Estimates, from a fitted model

Table. ML-estimated average volume per atom [Å³].
Rb2SnAs2Se6: 30.0
SrAl2Pt: 21.3
C6H7IN2O2: 11.54
Sr2As2H10CI2O11: 13.23
CrDy6Sb2: 27.2
CdH4C4Cl4N6: 14.91
SrIr: 26.7
Ga2EuNa2Cl3Br8: 31.4
Nb4HC4O: 10.46
sodium tetrathiotantalate: 22.9
CsGe6Au4: 21.6
Ni3V8K3ScO26: 14.72
Rb2MnSeO4Cl3: 22.5
I4O12Pt: 14.76
Y3AsS3: 24.0
Nd2H2O5: 11.64
KTi2V2H6C2O10: 11.28
SrH2C6SO4: 12.13
P13Gd: 20.1
K5P5FeBr6O13: 19.73
Zn2P2Ag7CN5O8: 13.60
GdRuMg: 21.2
OsFe3: 12.31
Fe3Se2C9O9: 16.94